Rough figures, taken from calculations and perturbed at random

approximate r2SCAN meta-GGA gives diffusion of interstitial Co in zinc-blende BN in F$\bar{4}$3m (1+ charge state, unpaired electrons: 2) a migration barrier (in all three dimensions) of 1.12 eV.
approximate r2SCAN meta-GGA predicts that diffusion of interstitial Co in rock-salt MgO in Fm$\bar{3}$m (neutral charge state, unpaired electrons: 1) has a migration barrier (in all three dimensions) of 0.06 eV.
approximate r2SCAN meta-GGA gives diffusion of interstitial Ta in rutile GeO$_2$ in P4$_2$/mnm (5+ charge state) (remark: r2SCAN's barrier changed by -0.85 eV from the smaller supercell to the larger, so it may not be converged in the cell's size; In r2SCAN a form with the displaced host atom further from the guest, or the host further rearranged, lies up to 0.8 eV below the lowest compact form) a migration barrier (in all three dimensions) of 2.06 eV.
approximate r2SCAN meta-GGA predicts that diffusion of interstitial Ag in rhombohedral LiO$_3$Ta in R3c (1+ charge state) has a migration barrier (in all three dimensions) of 2.21 eV.